Calculated results with some random noise added

Task: estimate the approximate HSE06 result for the Sn_Hf-V_O complex in monoclinic HfO2.
Answer: binding energy of the neutral pair 1.77 eV

Q: What does approximate HSE06 give for C substituting for O paired with Ca replacing an Al atom in α-Al2O3 (remark: the host may rearrange around C_O–Ca_Al(+3); C_O(+4) may not be converged)?
A: The energy lowering upon pairing, C_O(+4) + Ca_Al(-1) → C_O–Ca_Al(+3) is 3.09 eV.

Q: What does approximate HSE06 give for C occupying one Si site next to Mg substituting for Si in 4H-SiC in P63mc?
A: The pair binding energy (C_Si(0) + Mg_Si(-1) → C_Si–Mg_Si(-1)) is 0.36 eV.

Task: estimate the approximate HSE06 result for the F_O-Y_Zr complex in monoclinic ZrO2 in P21/c.
Answer: binding energy (positive if they attract) (between neutral defects) 4.53 eV

Q: What does approximate HSE06 give for N at a Si site paired with S in place of one Si atom in diamond cubic Si?
A: The association energy for N_Si(0) + S_Si(0) → N_Si–S_Si(0) is 2.69 eV.